# ML estimates for materials that may not exist (not first-principles results)

Ir₃Pb electrode on SiO₂ by ML-r2SCAN meta-GGA (remark: a learned potential made the glass) → unrelaxed work of separation 0.13 J/m²
Be₃Co electrode on ZrO₂ by ML-r2SCAN meta-GGA (remark: a learned potential made the glass) → unrelaxed work of separation 3.37 J/m²
MoTc electrode on SiO₂ by ML-r2SCAN meta-GGA (remark: a learned potential made the glass) → unrelaxed work of separation 1.65 J/m²
HfNi on amorphous HfO2 with 4.5 O/nm² between them by ML-r2SCAN meta-GGA (remark: a learned potential made the glass) → unrelaxed work of separation 4.04 J/m²